Estimated by a model fitted to DFT

ThNi2(10-10) (P6/mmm)/Cs(100) (Im-3m) stack by ML-r²SCAN+rVV10 -> work of separation 1.09 J/m²
Ni3Ge(100) (Pm-3m)/WN(10-10) (P-6m2) stack by ML-r²SCAN+rVV10 -> work of separation 3.46 J/m²
ScSe(100) (Fm-3m)/Ru4Si3(001) (Pnma) stack by ML-r²SCAN+rVV10 -> work of separation 2.47 J/m²
TiH2(112) (I4/mmm)/SrSb2O6(11-20) (P-31m) stack by ML-r²SCAN+rVV10 (remark: this method failed a lab check: work of separation) -> work of separation 3.04 J/m²
Bi(0001) (R-3m)/KZnF3(100) (Pm-3m) stack by ML-r²SCAN+rVV10 (remark: this method failed a lab check: work of separation) -> work of separation 0.4 J/m²
LaGa2(0001) (P6/mmm)/Cr(111) (Im-3m) stack by ML-r²SCAN+rVV10 -> work of separation 4.06 J/m²
SiTe2(01-11) (P-3m1)/TiSi2(111) (Fddd) stack by ML-r²SCAN+rVV10 -> work of separation 1.05 J/m²
Ni3Se2(01-12) (R32)/SrNbO3(100) (Pnma) stack by ML-r²SCAN+rVV10 -> work of separation 2.05 J/m²
ZrN(100) (Fm-3m)/Y2Ti2O7(100) (Fd-3m) stack by ML-r²SCAN+rVV10 (remark: this method failed a lab check: work of separation) -> work of separation 1.59 J/m²
RuAl(110) in contact with WB(110) by ML-r²SCAN+rVV10 (remark: this method has passed no lab check, and failed one on pairs that react) -> work of separation 4.05 J/m²
Pd(001) on YAlO3(100) (orthorhombic perovskite structure) by ML-r²SCAN+rVV10 (remark: this method failed a lab check: a work of adhesion's change between two substrates) -> work of separation 1.46 J/m²
Ca3BN3(110) (P4/mmm)/Al2Ge2O7(100) (C2/c) stack by ML-r²SCAN+rVV10 -> work of separation 1.07 J/m²
PdGa(100) (P213)/BaTiF6(01-12) (R-3m) stack by ML-r²SCAN+rVV10 (remark: this method failed a lab check: work of separation) -> work of separation 0.42 J/m²
P63/mmc Ti2InN(0001) on Pm-3m VRh3(110) by ML-r²SCAN+rVV10 -> work of separation 5.53 J/m²
Cu3Au(100) (Pm-3m)/Ti3Al(10-10) (P63/mmc) stack by ML-r²SCAN+rVV10 -> work of separation 3.86 J/m²
W2C(010) (Pbcn)/ScB2(11-20) (P6/mmm) stack by ML-r²SCAN+rVV10 -> work of separation 4.82 J/m²
Ni3P(101) (I-4)/SnSb2Te4(0001) (R-3m) stack by ML-r²SCAN+rVV10 (remark: this method failed a lab check: work of separation) -> work of separation 1.13 J/m²
Ag2SiS3(001) (P21/c)/CdTe(110) (F-43m) stack by ML-r²SCAN+rVV10 -> work of separation 0.28 J/m²
FePt(101) (P4/mmm)/CaSb2O6(10-11) (P-31m) stack by ML-r²SCAN+rVV10 (remark: this method failed a lab check: work of separation) -> work of separation 1.36 J/m²
Mo2C(010) (Pbcn)/V2GaC(0001) (P63/mmc) stack by ML-r²SCAN+rVV10 -> work of separation 5.2 J/m²
AlP(111)A (F-43m)/CaMg2Sb2(0001) (P-3m1) stack by ML-r²SCAN+rVV10 -> work of separation 1.16 J/m²
YB2(10-11) (P6/mmm)/Cs2P3(001) (Fmmm) stack by ML-r²SCAN+rVV10 (remark: this method failed a lab check: work of separation) -> work of separation 0.38 J/m²
Pm-3m YB6(110) on Cmcm NiB(110) by ML-r²SCAN+rVV10 -> work of separation 4.04 J/m²
LaRu2(111) (Fd-3m)/CoSi2(110) (Fm-3m) stack by ML-r²SCAN+rVV10 -> work of separation 3 J/m²